## Cs2N2Se (space group R-3m)
ML-r2SCAN with spin–orbit coupling results
spin splitting of the conduction band: 0.0 meV

## rubidium gadolinium aluminum chloride Rb2GdAlCl6 (space group R-3)
ML-r2SCAN with spin–orbit coupling results
spin splitting of the conduction band: 0.0 meV

## iron uranium oxide Fe6UO12 (space group R-3)
ML-r2SCAN with spin–orbit coupling results
spin splitting of the conduction band: 0.0 meV

## C8H6Cl2Cu2O4 (space group P21/c)
ML-r2SCAN with spin–orbit coupling results
spin splitting of the conduction band: 0.0 meV

## H29C24N12ClO13 (space group R-3m)
ML-r2SCAN with spin–orbit coupling results
spin splitting of the conduction band: 0.0 meV

## Ca3SbP (space group Pn-3)
ML-r2SCAN with spin–orbit coupling results
spin splitting of the conduction band: 0.0 meV

## AlAgC4O8 (space group Cmcm)
ML-r2SCAN with spin–orbit coupling results
spin splitting of the conduction band: 0.0 meV

## GaCsPHF2 (space group P-3m1)
ML-r2SCAN with spin–orbit coupling results
spin splitting of the conduction band: 0.0 meV

## YBaIO6 (space group P-31c)
ML-r2SCAN with spin–orbit coupling results
spin splitting of the conduction band: 0.0 meV

## Sr2PaP3 (space group C2/m)
ML-r2SCAN with spin–orbit coupling results
spin splitting of the conduction band: 0.0 meV

## rubidium yttrium neptunium oxide Rb2YNpO8 (space group Cmmm)
ML-r2SCAN with spin–orbit coupling results
spin splitting of the conduction band: 0.0 meV

## scandium tantalum oxide ScTaO4 (space group Cmc21)
ML-r2SCAN with spin–orbit coupling results
spin splitting of the conduction band: 15.3 meV